Surrogate-model predictions

[estimated r2SCAN+rVV10] YH2 (111) deposited on Ta2C (01-11): work of separation per unit area = 2.11 J m-2